# Values estimated by a neural network for possibly hypothetical materials

| Compound | Symmetry | System | Functional | Remark | Result |
|---|---|---|---|---|---|
| Ba₂LaCoO₆ | C2/m, no. 12 | cerium incorporated on the barium sublattice (Ce_Ba) | ML-r2SCAN with HSE06 band edges | further charges may be stable | trap level E_t − E_v (-/0) 1.85 eV |
| Y₂InThN₂ | P6₃/mmc, no. 194 | (0001) slab | ML-r2SCAN+rVV10 | - | workfunction 4.16 eV |
| Ga₀.₁₂₅Al₀.₈₇₅N/In₀.₀₆₂₅Al₀.₁₈₇₅Ga₀.₇₅N heterojunction (substrate: AlN(0001)) | - | - | ML-HSE06 with spin–orbit coupling | this method failed a lab check | conduction-band edge of In₀.₀₆₂₅Al₀.₁₈₇₅Ga₀.₇₅N above that of Al₀.₈₇₅Ga₀.₁₂₅N -1.19 eV |
| Pt(111) on a ZrO2-terminated BaZrO₃(001) substrate | - | - | ML-r2SCAN+rVV10 with HSE06 band edges | - | Φ_Bn 2.50 eV |
| K₄ZnCdTe₂ | R3̄m, no. 166 | (112̄0) slab | ML-r2SCAN+rVV10 | - | γ_surf 0.29 J/m2 |
| Y₄BiO₄I | Cmmm, no. 65 | - | ML-r2SCAN meta-GGA | - | G-modulus 38.0 GPa |
| LiTl₂VCl₆ | C2/m, no. 12 | - | ML-HSE06 hybrid DFT | - | estimated VBM–CBM gap 2.84 eV |
| DyCoGa₅ | P4/mmm, no. 123 | (221) slab | ML-r2SCAN meta-GGA | - | workfunction 4.08 eV |
| La₂CuIn₃ | Cm, no. 8 | - | ML-r2SCAN meta-GGA | - | G-modulus 32.8 GPa |
| RaY2CoPbF12 | P2/c | - | ML-r2SCAN+rVV10 | without LO-TO splitting | highest-frequency Γ mode without LO–TO splitting 496 cm⁻¹ |
| Ag4MgGe2S7 | Cc | (110) surface | ML-r2SCAN meta-GGA | - | γ_surf 0.37 J/m2 |
| La2Pt4Cu3 | Cmce | (041) surface | an ML model of the study of adsorption in HSE06 (starting from r2SCAN's structures) | - | ΔE_O* (HSE06) -0.43 eV |
| PuS₂ | R3̄m, no. 166 | - | ML-HSE06+D3 | - | estimated VBM–CBM gap 1.01 eV |
| AgNa₂I₄ | P4̄2m, no. 111 | - | ML-r2SCAN+rVV10 | - | estimated VBM–CBM gap 0.00 eV |
| K₉Rb₃Y₈Sc₄S₂₄ | I4̄m2, no. 119 | - | ML-r2SCAN and r2SCAN+rVV10 | - | ion-clamped dielectric constant 4.65 |
| TlCa₃InTe₄ | P3̄m1, no. 164 | (011̄4) slab | ML-r2SCAN meta-GGA | - | ionisation energy 4.10 eV |
| YZn2Au | P4/mmm | - | ML-r2SCAN meta-GGA | - | unscreened plasma frequency 5.85 eV |
| amorphous Zn53Mg24In12B11 oxide | - | - | ML-r2SCAN meta-GGA | a learned potential made the glass | static k value 11.4 |
| Li₂La₉Ta₆S₆N₂₁ | Amm2, no. 38 | - | ML-r2SCAN meta-GGA | - | bulk modulus K 137 GPa |
| amorphous SiO2/HfO2 with an oxide layer of 50% U and 50% Mo | - | - | ML-r2SCAN meta-GGA | a learned potential made the glass; this method failed a lab check; the HfO2 is largely crystalline | V_t shift -0.258 V |
| tetragonal Pt₂Si(100)/fcc Cu(111) interface, coincidence cell 2 | - | - | ML-r2SCAN+rVV10 | this method failed a lab check | work of separation W_sep 3.19 J/m2 |
| Co6InGe | P4/mmm | (102) surface | ML-r2SCAN meta-GGA | - | γ_surf 1.66 J/m2 |
| AgScU₂O₈ | C2/c, no. 15 | neutral oxygen vacancy (V_O), O-rich chemical potentials | ML-r2SCAN meta-GGA | - | defect formation enthalpy ΔH_f 3.46 eV |
| In₇YO₁₂ | C222₁, no. 20 | - | ML-r2SCAN meta-GGA | - | direction-averaged coefficient of linear thermal expansion (CLTE) at room temperature 6.6 ppm/°C |